| crystal | symmetry | method | colour CIELAB (L*) |
|---|---|---|---|
| hexagonal HfZrBiAs | P6<sub>3</sub>mc | ML-r2SCAN | 73.2 |
| orthorhombic Zr<sub>5</sub>Ru<sub>6</sub>Ge | Immm | ML-r2SCAN | 76.0 |
| monoclinic Pu<sub>6</sub>C<sub>2</sub>AsS<sub>3</sub> | C2/m | ML-r2SCAN | 63.6 |
| SrGa4Cu2Sn2 | R-3m | ML-r2SCAN | 88.1 |
| orthorhombic YInGa<sub>2</sub> | Pmmn | ML-r2SCAN | 86.4 |
| orthorhombic TaIB | Cmcm | ML-r2SCAN | 66.0 |
| trigonal BaSrPt<sub>2</sub>Ga<sub>2</sub> | P-3m1 | ML-r2SCAN | 79.8 |
| orthorhombic Mg<sub>6</sub>GaRh<sub>5</sub> | Cmmm | ML-r2SCAN | 83.3 |
| tetragonal Mg<sub>8</sub>Sb | I4/mmm | ML-r2SCAN | 92.3 |
| orthorhombic Sr<sub>3</sub>LaAlAg<sub>3</sub> | Cmcm | ML-r2SCAN | 80.7 |
| hexagonal CsNi<sub>3</sub>F<sub>9</sub> | P6/mmm | ML-r2SCAN | 38.9 |
| monoclinic YMg<sub>2</sub>Ga<sub>4</sub> | C2/c | ML-r2SCAN | 80.5 |